Neural-network predictions for possibly hypothetical materials

## β-Al1.5Ga0.5O3/β-In0.25Ga1.75O3 on β-Al0.25Ga1.75O3(010)
an ML model of a dielectric-dependent hybrid+SOC results
remark: this method failed a lab check
valence-band edge of β-Al₁.₅Ga₀.₅O₃ above that of β-In₀.₂₅Ga₁.₇₅O₃: -0.10 eV

## β-Al₀.₅In₀.₂₅Ga₁.₂₅O₃/β-(Al₀.₃₇₅Ga₀.₆₂₅)₂O₃ interface grown on β-AlGaO₃(001)
an ML model of a dielectric-dependent hybrid+SOC results
remark: this method failed a lab check
valence-band edge of β-Al₀.₅In₀.₂₅Ga₁.₂₅O₃ above that of β-Al₀.₇₅Ga₁.₂₅O₃: 0.18 eV